A fitted model's guesses for known or invented materials.

1. Al0.5Ga0.5As/Cd0.125Mg0.875S0.875Te0.125 on Ge(001): ML-HSE06 + spin-orbit coupling (remark: this method failed a lab check) valence band offset ΔE_v (positive if lower in Cd0.125Mg0.875S0.875Te0.125) 1.38 eV
2. Al0.25Ga0.75As0.625P0.375/In0.0625Al0.4375Ga0.5As0.3125P0.6875 heterojunction, (001) orientation, at the in-plane lattice constant of GaP: ML-HSE06 + spin-orbit coupling (remark: this method failed a lab check) valence band offset ΔE_v (positive if lower in In0.0625Al0.4375Ga0.5As0.3125P0.6875) 0.29 eV
3. Hg0.1875Mg0.8125S/Hg0.0625Cd0.9375S heterojunction, (001) orientation, at the in-plane lattice constant of In0.1875Al0.8125As0.8125Sb0.1875: ML-HSE06 + spin-orbit coupling (remark: this method failed a lab check) valence band offset ΔE_v (positive if lower in Hg0.0625Cd0.9375S) -0.37 eV
4. InP/In0.6875Al0.0625Ga0.25P heterojunction, (110) orientation, at the in-plane lattice constant of InP: ML-HSE06 + spin-orbit coupling (remark: this method failed a lab check) valence band offset ΔE_v (positive if lower in In0.6875Al0.0625Ga0.25P) -0.07 eV
5. Cd0.1875Mg0.8125Se/AlAs0.5Sb0.5 on InP(001): ML-HSE06 + spin-orbit coupling (remark: this method failed a lab check) valence band offset ΔE_v (positive if lower in AlAs0.5Sb0.5) -1.75 eV
6. AlAs0.8125P0.1875/Ge on GaAs(001): ML-HSE06 + spin-orbit coupling (remark: this method failed a lab check) valence band offset ΔE_v (positive if lower in Ge) -1.31 eV
7. In0.375Ga0.625As0.8125P0.1875/AlP heterojunction, (001) orientation, at the in-plane lattice constant of GaAs: ML-HSE06 + spin-orbit coupling (remark: this method failed a lab check) valence band offset ΔE_v (positive if lower in AlP) 0.96 eV
8. In0.625Ga0.375As0.6875P0.3125/AlAs0.625Sb0.375 on In0.3125Al0.6875As(001): ML-HSE06 + spin-orbit coupling (remark: this method failed a lab check) valence band offset ΔE_v (positive if lower in AlAs0.625Sb0.375) -0.05 eV